For Cs2F5, the room-temperature ML-estimated volume per atom is 21.9 Å³.
fwiw the ML-estimated volume per atom of HfPRh is 15.05 Å³
Importantly, the ML-estimated atomic volume of Sr<sub>0.1</sub>Pb<sub>0.9</sub>Se is 28.5 Å³.
CH<sub>3</sub>O<sub>7</sub>SY (RT): ML-estimated atomic volume = 10.6 Å^3
The ML-estimated atomic volume of CoC<sub>5</sub>N<sub>2</sub>F<sub>5</sub>S<sub>2</sub> (#14) is close to 15.66 Å³.
The room-temperature ML-estimated volume per atom of ScK<sub>3</sub>Ge<sub>2</sub>O<sub>7</sub> (#176) is 15.78 Å³ per atom.
The accepted ML-estimated volume per atom V₀ of CoPrSi<sub>2</sub> is 17.4 Å³.
Likewise, Co<sub>3</sub>K<sub>2</sub>H<sub>10</sub>Br<sub>3</sub>O<sub>18</sub> [#36] possesses an ML-estimated volume per atom of 12.6 Å³ per atom.
It is known that CuCoS<sub>2</sub> (#156) has an ML-estimated volume per atom of 15.75 Å^3.
RhNa<sub>2</sub>F<sub>6</sub> shows an ML-estimated volume per atom of around 13.02 Å³.
The ML-estimated average atomic volume of AuSnCsS<sub>3</sub> (#14) is roughly 29.9 Å³.
The ML-estimated atomic volume exhibited by NbH<sub>7</sub>Co<sub>4</sub>P<sub>2</sub>Cl<sub>6</sub> is 14.42 Å³.